compound, method, remark, formation energy [eV per atom]
amorphous In49Si9Zr42, ML-DFT-r2SCAN, a learned potential made the glass, -0.2
amorphous Ge21Sn24Si25Se30, ML-r²SCAN+rVV10, a learned potential made the glass, -0.1
amorphous In0.65W0.35O2.025, ML-r²SCAN+rVV10, a learned potential made the glass, -2.0
amorphous As42Ge29Sb6Sn23, ML-r²SCAN+rVV10, a learned potential made the glass, 0.1
amorphous Sc0.57Y0.43O1.5, ML-r²SCAN+rVV10, a learned potential made the glass, -3.8
amorphous Y0.57Ti0.43O1.715, ML-r²SCAN+rVV10, a learned potential made the glass, -3.7
amorphous In0.55Sn0.45O1.725, ML-r²SCAN+rVV10, a learned potential made the glass, -1.8
amorphous B27Mo41H29Al3 at 1.457 g/cm³, ML-r²SCAN+rVV10, a learned potential made the glass, 0.1
amorphous Fe76Mo15W9, ML-DFT-r2SCAN, a learned potential made the glass, 0.3
amorphous B37Fe60P3, ML-DFT-r2SCAN, a learned potential made the glass, 0.0
amorphous WOxNy (N/(N+O) = 0.46), ML-r²SCAN+rVV10, a learned potential made the glass, -1.4
amorphous As12Sb27Se61, ML-r²SCAN+rVV10, a learned potential made the glass, -0.1
amorphous Al0.53Nb0.37Si0.1O1.92, ML-r²SCAN+rVV10, a learned potential made the glass, -3.0
amorphous As10Sb29Se61, ML-r²SCAN+rVV10, a learned potential made the glass, -0.1
amorphous C0.74Si0.26 (mass density 2.189 g cm⁻³), ML-r²SCAN+rVV10, a learned potential made the glass, 0.6
amorphous Hf0.67P0.33OxNy (N/(N+O) = 0.09), ML-r²SCAN+rVV10, a learned potential made the glass, -3.1
amorphous In0.35Sn0.29Zr0.19Si0.17O1.825, ML-r²SCAN+rVV10, a learned potential made the glass, -2.3
amorphous Zn40Al35Sn25 oxide, ML-r²SCAN+rVV10, a learned potential made the glass, -2.2
amorphous Zn0.66In0.28W0.06O1.26, ML-r²SCAN+rVV10, a learned potential made the glass, -1.7
amorphous B71Mo29 oxide, ML-r²SCAN+rVV10, a learned potential made the glass, -2.4
amorphous Ti0.82Zr0.13Nb0.05O2.025, ML-r²SCAN+rVV10, a learned potential made the glass, -3.3
amorphous W38K34Co28 oxide, ML-r²SCAN+rVV10, a learned potential made the glass, -2.2
amorphous Ga0.45Si0.24Zn0.23W0.08O1.625, ML-r²SCAN+rVV10, a learned potential made the glass, -2.2
amorphous Mg0.47Hf0.28Zr0.25O1.53, ML-r²SCAN+rVV10, a learned potential made the glass, -3.4
amorphous As24Se11Si39Te26, ML-r²SCAN+rVV10, a learned potential made the glass, 0.0
amorphous Ge0.68Si0.32O2, ML-r²SCAN+rVV10, a learned potential made the glass, -2.1
"amorphous HfO2–Ga2O3–Nb2O5 (91.3 mol% HfO2, 4.9 mol% Ga2O3, 3.8 mol% Nb2O5)", ML-r²SCAN+rVV10, a learned potential made the glass, -3.5
amorphous Ti43Ba26Nb16Ta15 oxide, ML-r²SCAN+rVV10, a learned potential made the glass, -3.3
amorphous Si39Hf22La22Nb17 oxide, ML-r²SCAN+rVV10, a learned potential made the glass, -3.3
amorphous Al92C8 oxide, ML-r²SCAN+rVV10, a learned potential made the glass, -3.1
amorphous Ti0.44La0.28In0.28O1.72, ML-r²SCAN+rVV10, a learned potential made the glass, -3.1
amorphous Co19Fe67Si4Ti10, ML-DFT-r2SCAN, a learned potential made the glass, 0.0